Estimated by a model fitted to DFT

compound, symmetry, case, functional, remark, result
2H-WS2, P63/mmc, Zr_W substitutional defect paired with the Sr-on-W substitution at nearest-neighbour distance, estimated HSE06, -, defect-pair binding energy for Sr_W(-1) + Zr_W(-1) → Sr_W–Zr_W(-2) 0.52 eV
rutile SnO2, P42/mnm, nearest-neighbour pair of one As atom in place of a host O atom and the Mn_i defect, ML-HSE06, -, "energy lowering upon pairing, As_O(0) + Mn_i(+2) → As_O–Mn_i(+2) 1.3 eV"
diamond cubic Si, -, 1NN complex of the N_Si substitutional defect with the Fe_i defect, ML-HSE06, -, binding energy for N_Si(0) + Fe_i(0) → N_Si–Fe_i(0) 1.31 eV
rutile (TiO2), -, complex of Sc replacing a Ti atom and a Si atom occupying a Ti site, estimated HSE06, -, energy released by the reaction Sc_Ti(-1) + Si_Ti(+1) → Sc_Ti–Si_Ti(0) 0.17 eV
Al2O3, R-3c, "migration of interstitial arsenic, corundum, charge +3", ML-predicted r2SCAN, -, migration enthalpy 3.05 eV
ZnTe, F-43m, "F(Te) diffusing via V(Te) in charge state -1, zinc-blende", ML-predicted r2SCAN, -, long-range migration barrier 2.08 eV
α-quartz GeO2, -, Si on Ge's site next to interstitial Fe, estimated HSE06, -, binding energy (positive if they attract) (Si_Ge(0) + Fe_i(0) → Si_Ge–Fe_i(0)) 0.03 eV
diamond, -, complex of a manganese atom occupying a carbon site and a phosphorus atom occupying a carbon site, ML-predicted HSE06, shallow levels aren't counted, CBM-referenced depth of ε(+1/0) 2.34 eV